We used a machine-learned model to estimate what the named method would give for every value below; these are not calculations or measurements. Some random noise has been added.

Our surrogate r2SCAN+rVV10 estimate of the work of separation (relaxed, with the impurity staying on whichever surface gives the lower energy) for W (110) on anti-rutile-structured Ti₂N (111) with B at 0.87 monolayer coverage trapped beneath the film (remark: this method has passed no lab check, and failed one on pairs that react) is 3.59 J m⁻².
This section concerns vanadium on Si's site next to interstitial Ag in zinc-blende SiGe (F-43m, an ordered alloy), whose E_b (neutral pair from neutral constituents, positive = bound) in surrogate DFT-HSE06 is about 2.22 eV.
In the case of a single Fe interstitial at an interface site in the a-SiO₂/Si (001) stack (remark: an idealized interface; a learned potential made the glass), the dopant segregation energy (positive if the dopant prefers the semiconductor interior to every interface site) from surrogate DFT-r2SCAN is -1.0 eV.
For an interstitial Co atom sitting between the HfSi₂ film and the SiGe (001) surface (remark: an idealized interface), the segregation energy (dopant energy at the best interface site minus that inside the semiconductor) at the surrogate DFT-r2SCAN level of theory is -2.5 eV.
The table lists the surrogate DFT-HSE06 E_b for neutral pair from neutral constituents (> 0 is attractive) for the C-La pair (CSi–LaSi) in zincblende SiGe (F-43m, ordered alloy) as 0.4 eV.
Checked the surrogate DFT-r2SCAN interfacial segregation energy for a single Zr interstitial at the boundary between Ge (111) and a film of NiSi (MnP type) (remark: an idealized interface) and got -2.8 eV.
The value we adopt for the surrogate DFT-r2SCAN segregation energy (negative when the best interface site is more stable than a site inside the semiconductor) of one Ta atom in an interstitial position in the interfacial region of K/Si (001) (remark: an idealized interface) is -1.5 eV.
Method: surrogate r2SCAN+rVV10; property: relaxed adhesion energy (work per area to split the interface, minimized over which surface keeps the impurity); structure: the Sn (100)-on-anti-anatase-structured Mo₂N (101) interface carrying a sheet density of 1.2e15 Cl atoms per cm² (remark: this method has passed no lab check, and failed one on pairs that react); value: about 1.0 J m⁻².
We report the surrogate DFT-r2SCAN dopant segregation energy for an interstitial Cu atom at the Sr (fcc)/Si (110) interface (remark: an idealized interface) as -1.4 eV.
The value we adopt for the surrogate DFT-r2SCAN work of separation (relaxed, with the impurity staying on whichever surface gives the lower energy) of a film of Ni (111) on N-terminated ε-Fe2N-structured Ta₂N (11-21) with an amount of N equivalent to 0.16 ML at the interface (remark: not checked against measurements) is about 2.7 J m⁻².
Our surrogate DFT-HSE06 estimate of the binding energy (positive if they attract) (between neutral defects) for a pair made of interstitial copper and interstitial tungsten in cubic scandium(III) oxide is about 0.2 eV.
In the surrogate r2SCAN+rVV10 description of TiN (001) bonded to HfO₂ (111) (baddeleyite type) with 2.1 atoms/nm² of Ti in between (remark: this method failed a lab check: a work of adhesion's change between two substrates), the work of separation (relaxed, with the impurity staying on whichever surface gives the lower energy) is about 1.2 J m⁻².
Using surrogate DFT-HSE06, we find that the binding energy for the 1NN complex of a vacancy on the S sublattice with a single Pd adatom in single-layer MoS₂ (remark: all defects neutral) is 2.70 eV.
The surrogate DFT-r2SCAN data give the work of separation (relaxed, with the impurity staying on whichever surface gives the lower energy) for TiN (001) in contact with Al-terminated 211 MAX-structured Ti₂AlC (0001) across an interface containing a sheet density of 1.1e15 H atoms per cm² (remark: not checked against measurements) as 0.94 J m⁻².
The surrogate DFT-r2SCAN relaxed separation work (lower of the values for leaving the impurity on the film or on the substrate) for Fe2P-structured Pd₂Si (10-11) coated with Cu (111), with C at 11.7 atoms per nm² at the boundary (remark: not checked against measurements) is 1.3 J m⁻².
